Estimated by a model fitted to DFT

R-3m KPrTe2(0001) on R-3c Al2O3(01-12); ML-r2SCAN+rVV10; work of separation: 0.4 J/m²
TaAs(001)/Cu2CdGeTe4(110) interface; ML-r2SCAN+rVV10 (remark: this method failed a lab check: work of separation); work of separation: 2.7 J/m²
Pd2Ge(10-10)/TiRe(100) interface; ML-r2SCAN+rVV10; work of separation: 4.3 J/m²
PrMg2(110)/NdMg2(110) interface; ML-r2SCAN+rVV10; work of separation: 2.2 J/m²